crystal	functional	remark	electron barrier [eV]
Ni<sub>2</sub>Si(100) (Pnma) on a RbDyS<sub>2</sub>(0001) (R-3m) substrate, lattice match 2	ML-r2SCAN+rVV10 with HSE06 band edges	this method failed a lab check; 4f levels left out	2.9
Al(111) (Fm-3m) on a CdGeAs<sub>2</sub>(110) (I-42d) substrate	ML-r2SCAN+rVV10 with HSE06 band edges	this method failed a lab check	0.0
VN(100) (Fm-3m) on a KTbS<sub>2</sub>(10-14) (R-3m) substrate, lattice match 2	ML-r2SCAN+rVV10 with HSE06 band edges	this method failed a lab check; 4f levels left out	1.0
P-62m Pd2Ge(10-10) on R-3m KSmS2(10-11)	ML-r2SCAN+rVV10 with HSE06 band edges	this method failed a lab check; 4f levels left out	1.0
TiSi<sub>2</sub>(010) (Cmcm) on a K<sub>2</sub>S(110) (Fm-3m) substrate, lattice match 3	ML-r2SCAN+rVV10 with HSE06 band edges	this method failed a lab check	0.6
Cu(111) (Fm-3m) on a BaAgSb(10-10) (P6<sub>3</sub>/mmc) substrate	ML-r2SCAN+rVV10 with HSE06 band edges	this method failed a lab check	0.6
Pm-3m MgAu(100) on Cmc21 SrBi2Ta2O9(110)	ML-r2SCAN+rVV10 with HSE06 band edges	this method failed a lab check	0.0
ScAs(100) (Fm-3m) on a MgPdF<sub>6</sub>(01-12) (R-3) substrate	ML-r2SCAN+rVV10 with HSE06 band edges	this method failed a lab check	0.8
CuSe<sub>2</sub>(010) (Pnnm) on an Al<sub>2</sub>O<sub>3</sub>(100) (C2/m) substrate	ML-r2SCAN+rVV10 with HSE06 band edges	this method failed a lab check	4.1
CrB<sub>4</sub>(100) (Pnnm) on a K<sub>2</sub>Se<sub>3</sub>(110) (Cmc2<sub>1</sub>) substrate	ML-r2SCAN+rVV10 with HSE06 band edges	this method failed a lab check	0.9
Fm-3m ThN(111) on P-4m2 CdZnTe2(100) [zincblende (110)]	ML-r2SCAN+rVV10 with HSE06 band edges	this method failed a lab check	0.3
PrPt<sub>2</sub>(100) (Fd-3m) on a Sr<sub>2</sub>SnS<sub>4</sub>(010) (Ama2) substrate	ML-r2SCAN+rVV10 with HSE06 band edges	this method failed a lab check; 4f levels left out	0.8
PrPt<sub>2</sub>(111) (Fd-3m) on a PbTiO<sub>3</sub>(100) (Pm-3m) substrate	ML-r2SCAN+rVV10 with HSE06 band edges	this method failed a lab check; 4f levels left out	0.1
Fm-3m Au(111) on Cmce KO(111)	ML-r2SCAN+rVV10 with HSE06 band edges	this method failed a lab check	3.4
Au(100) (Fm-3m) on an InI(111) (Cmcm) substrate	ML-r2SCAN+rVV10 with HSE06 band edges	this method failed a lab check	0.9
Ti<sub>5</sub>Si<sub>4</sub>(001) (P4<sub>1</sub>2<sub>1</sub>2) on a Si<sub>3</sub>Ge(110) (P-4m2) [diamond structure (100)] substrate, lattice match 3	ML-r2SCAN+rVV10 with HSE06 band edges	this method failed a lab check	0.4
Fm-3m Au(111) on Fm-3m Cs2ZrCl6(110)	ML-r2SCAN+rVV10 with HSE06 band edges	this method failed a lab check	1.4
P63/mmc TaS2(0001) on Aem2 Bi2TeO5(100)	ML-r2SCAN+rVV10 with HSE06 band edges	this method failed a lab check	2.6
Pm-3m BaMoO3(100) on R-3c Ga2O3(0001)	ML-r2SCAN+rVV10 with HSE06 band edges	this method failed a lab check	0.6
P4/mmm SrNb4O6(001) on Fm-3m SrSe(100)	ML-r2SCAN+rVV10 with HSE06 band edges	this method failed a lab check	1.1
Ag<sub>3</sub>Sn(100) (Pmmn) on a CdO(100) (Fm-3m) substrate, lattice match 2	ML-r2SCAN+rVV10 with HSE06 band edges	this method failed a lab check	-0.8
I4/mcm Hf2Ge(112) on R-3m KNdTe2(0001)	ML-r2SCAN+rVV10 with HSE06 band edges	this method failed a lab check; 4f levels left out	0.6
NiB(010) (Cmcm) on a CaCrO<sub>4</sub>(100) (I4<sub>1</sub>/amd) substrate	ML-r2SCAN+rVV10 with HSE06 band edges	this method failed a lab check	0.3
Zr<sub>3</sub>Al<sub>3</sub>C<sub>5</sub>(0001) (P6<sub>3</sub>/mmc) on an InSbS<sub>3</sub>(001) (Pnma) substrate	ML-r2SCAN+rVV10 with HSE06 band edges	this method failed a lab check	0.4
ThN(100) (Fm-3m) on a TeO<sub>2</sub>(101) (P4<sub>1</sub>2<sub>1</sub>2) substrate	ML-r2SCAN+rVV10 with HSE06 band edges	this method failed a lab check	1.1
ScAl<sub>3</sub>(111) (Pm-3m) on a Ge<sub>2</sub>ON<sub>2</sub>(100) (Cmc2<sub>1</sub>) substrate	ML-r2SCAN+rVV10 with HSE06 band edges	this method failed a lab check	1.3
Ni<sub>2</sub>B(110) (I4/mcm) on a K<sub>2</sub>Te(110) (Fm-3m) substrate	ML-r2SCAN+rVV10 with HSE06 band edges	this method failed a lab check	0.8
RhSi(110) (P2<sub>1</sub>3) on a Sr<sub>2</sub>NI(10-14) (R-3m) substrate	ML-r2SCAN+rVV10 with HSE06 band edges	this method failed a lab check	1.4
Sb<sub>2</sub>Te(0001) (P-3m1) on a CuAlS<sub>2</sub>(101) (I-42d) substrate	ML-r2SCAN+rVV10 with HSE06 band edges	this method failed a lab check	1.8
ZrSi<sub>2</sub>(001) (Cmcm) on a BaPdS<sub>2</sub>(110) (Cmcm) substrate	ML-r2SCAN+rVV10 with HSE06 band edges	this method failed a lab check	0.1
Pd(111) (Fm-3m) on a MoS<sub>2</sub>(0001) (P6<sub>3</sub>/mmc) substrate	ML-r2SCAN+rVV10 with HSE06 band edges	this method failed a lab check	0.8
Fe<sub>2</sub>B(001) (I4/mcm) on a Rb<sub>2</sub>Se(111) (Fm-3m) substrate	ML-r2SCAN+rVV10 with HSE06 band edges	this method failed a lab check	1.3